# Values estimated by a neural network for materials that may not exist (not simulated directly)

1. zirconium nitride–InGaP2 (001) interface: ML-r²SCAN interface energy 1.3 J/m²
2. Pt3Si (10-1) [C2/m] on top of copper gallium oxide (01-12) [R-3m]: ML-r²SCAN+rVV10 with HSE06 band edges (remark: this method failed a lab check) electron barrier 1.2 eV
3. tetragonal Mn2CoIr3Rh4W2 (P4mm, no. 99): ML-r²SCAN predicted band gap 0.0 eV
4. junction between AlP1−xSbx (x = 0.5625) and cadmium sulfide, (001) orientation, at the in-plane lattice constant of InP: ML-HSE06+SOC (remark: this method failed a lab check) hole barrier from the first layer into the second 1.5 eV
5. cubic calcium neodymium telluride CaNd3Te4 (Pm-3m, no. 221): ML-r²SCAN bulk modulus 57 GPa
6. trigonal SrCaSn2Te2O12 (P-3, no. 147): ML-r²SCAN mean lattice thermal conductivity with one isotope of each element at 300 K by the Boltzmann equation in r2SCAN 6 W/(m K)
7. junction between β-Al1.25In0.5Ga0.25O3 and β-Al0.75In0.5Ga0.75O3, (−201) orientation, at the in-plane lattice constant of β-Al0.75Ga1.25O3: an ML model of a dielectric-dependent hybrid+SOC (remark: this method failed a lab check) electron barrier from the first layer into the second -0.4 eV
8. triclinic potassium iron oxide K4FeO4 (P-1, no. 2): ML-r²SCAN+U and HSE06 static permittivity 8
9. (213) tetragonal indium tin nitride InSn2N surface (I-42d, no. 122): ML-r²SCAN+rVV10 surface energy 0.6 J/m²
10. hexagonal Al7Bi2Sb8Se5S21 (P6_3mc, no. 186): ML-r²SCAN+rVV10 (remark: without LO-TO splitting) top optical phonon 476 cm⁻¹
11. melt-quenched amorphous Fe-Zr-B-Mg (26 at.% Zr, 23 at.% B and 14 at.% Mg, balance Fe): ML-r²SCAN (remark: a learned potential made the glass) density 5.8 g/cm³
12. (10-10) trigonal SnH6Se2Cl6 surface (P321, no. 150): ML-r²SCAN+rVV10 ionization potential 7.5 eV
13. InSe (I-4), (101) surface: ML-r²SCAN+rVV10 surface energy 0.4 J/m²
14. interface between iridium (001) and vanadium nitride (001): ML-r²SCAN+rVV10 (remark: this method failed a lab check) work of separation 3.1 J/m²
15. junction between strontium stannate and Sr0.5Ca0.5Zr0.75Ti0.25O3, (001) orientation, at the in-plane lattice constant of LaScO3: an ML model of a dielectric-dependent hybrid+SOC (remark: this method failed a lab check) electron barrier from the first layer into the second 0.8 eV
16. tetragonal BMnO4 (I-4m2, no. 119), diffusion of interstitial O, path: the easiest: ML-r²SCAN on a learned potential's paths migration barrier 0.9 eV
17. Sr2CoGe2O7 (P-421m), (201) surface: ML-r²SCAN ionization potential 4.4 eV
18. interface between gold (001) and tantalum(V) nitride (110): ML-r²SCAN+rVV10 (remark: this method failed a lab check) work of separation 1.2 J/m²
19. HoHg (111) [Pm-3m] on copper (100) [Fm-3m], coincidence cell 2: ML-r²SCAN+rVV10 (remark: this method failed a lab check) work of separation 2.7 J/m²
20. orthorhombic Sr2BiPO6 (Cmc2_1, no. 36): ML-r²SCAN mean electron mass 1.1 electron masses
21. tetragonal BeZn3Te2S2 (I-42d, no. 122): ML-r²SCAN+rVV10 mean electron mass 0.26 electron masses
22. ZrSc2Ti18Co3Mo8 (Cmm2): ML-r²SCAN shear modulus 43 GPa
23. orthorhombic ZrSSi (Pnma, no. 62), diffusion of interstitial S, path: the easiest: ML-r²SCAN on a learned potential's paths migration barrier 0.9 eV
24. hexagonal Mn2CdRu3Pb6O18 (P6_3/mmc, no. 194): ML-r²SCAN resistivity at 300 K 130 μΩ cm